Surrogate-model predictions

| compound | space group | system | theory | migration barrier [eV] |
|---|---|---|---|---|
| monoclinic HfO<sub>2</sub> | P2<sub>1</sub>/c | migration of the N<sub>O</sub>–Vac<sub>O</sub> pair, charge state +1 | ML-estimated r2SCAN | 2.27 |